Predictions of a model fitted to DFT for real and hypothetical materials (not first-principles results):

With ML-r²SCAN, we obtain for SmCoRu (space group Imma, #74) a permittivity at 633 nm (ε2) of 30.3. Calculations on Sr3Ga4Sn2 (space group C2/m, #12) with ML-r²SCAN yield a permittivity at 633 nm (ε2) of 20.1. With ML-r²SCAN, we obtain for La2Zn3GaNiGe3 (space group Pmma, #51) a permittivity at 633 nm (ε2) of 23.8. Calculations on Hf3TaPd4 (space group P4/mmm) with ML-r²SCAN yield a permittivity at 633 nm (ε2) of 12.7. Calculations on Pd2CdIn2 (space group R-3m, #166) with ML-r²SCAN yield a permittivity at 633 nm (ε2) of 11.2. Calculations on Pt3Cu (space group Pnma, #62) with ML-r²SCAN yield a permittivity at 633 nm (ε2) of 23.2. With ML-r²SCAN, we obtain for Zr5NiRu6 (space group Immm, #71) a permittivity at 633 nm (ε2) of 24.3. Calculations on PtGaGe (space group F-43m) with ML-r²SCAN yield a permittivity at 633 nm (ε2) of 12.7. Calculations on LaRhCuGe2 (space group I-4m2) with ML-r²SCAN yield a permittivity at 633 nm (ε2) of 10.8. Calculations on SrCa2Ga4 (space group Immm) with ML-r²SCAN yield a permittivity at 633 nm (ε2) of 16.9. Calculations on BaRh2GeP (space group I4mm, #107) with ML-r²SCAN yield a permittivity at 633 nm (ε2) of 14.2. With ML-r²SCAN, we obtain for VMoCo6 (space group P-6m2, #187) a permittivity at 633 nm (ε2) of 52.2. Calculations on GeTe2 (space group I4/mmm) with ML-r2SCAN+rVV10 yield a permittivity at 633 nm (ε2) of 20.0. Calculations on Au4SiSb (space group P4mm, #99) with ML-r²SCAN yield a permittivity at 633 nm (ε2) of 25.2. Calculations on Pu3Th2Br5Cl5 (space group R-3m, #166) with ML-r2SCAN+rVV10 yield a permittivity at 633 nm (ε2) of 3.1. With ML-r²SCAN, we obtain for Sc6MoW2N12 (space group P4/nmm, #129) a permittivity at 633 nm (ε2) of 8.4. Calculations on Ni5Cd2Sb5F (space group Cmcm, #63) with ML-r2SCAN+rVV10 yield a permittivity at 633 nm (ε2) of 19.9. With ML-r²SCAN, we obtain for La4Ag5In (space group P4/mmm) a permittivity at 633 nm (ε2) of 14.1. Calculations on LaRu2Zn2B (space group P4/mmm, #123) with ML-r²SCAN yield a permittivity at 633 nm (ε2) of 15.0. Calculations on Zr3Ta2Pd3 (space group P6_3/mcm, #193) with ML-r²SCAN yield a permittivity at 633 nm (ε2) of 28.4. With ML-r²SCAN, we obtain for LaPdN (space group P6_3/mmc, #194) a permittivity at 633 nm (ε2) of 11.6. Calculations on Pt2CuSn4 (space group R-3m, #166) with ML-r²SCAN yield a permittivity at 633 nm (ε2) of 21.2. Calculations on V4GaTe3 (space group P6_3/mmc, #194) with ML-r²SCAN yield a permittivity at 633 nm (ε2) of 13.0. Calculations on Sc2Pd9Sn (space group P4/mmm, #123) with ML-r²SCAN yield a permittivity at 633 nm (ε2) of 28.2. With ML-r²SCAN, we obtain for BaMg2Au2 (space group I4/mmm, #139) a permittivity at 633 nm (ε2) of 13.8. With ML-r²SCAN, we obtain for Rh3PdB2 (space group Pm, #6) a permittivity at 633 nm (ε2) of 18.1. Calculations on Hf3Te6N2 (space group P-6m2, #187) with ML-r²SCAN yield a permittivity at 633 nm (ε2) of 9.5. Calculations on Y8Co4Sb5P5 (space group P2, #3) with ML-r²SCAN yield a permittivity at 633 nm (ε2) of 14.9. Calculations on La9Mo5P6N4 (space group C2, #5) with ML-r2SCAN+rVV10 yield a permittivity at 633 nm (ε2) of 15.3. Calculations on InPb2Se4 (space group P2/m, #10) with ML-r2SCAN+rVV10 yield a permittivity at 633 nm (ε2) of 6.8. Calculations on CaLa4Zn12Ni12 (space group P-62m, #189) with ML-r²SCAN yield a permittivity at 633 nm (ε2) of 19.3. Calculations on Ce2Ni2In (space group P4/mbm, #127) with ML-r²SCAN yield a permittivity at 633 nm (ε2) of 21.7.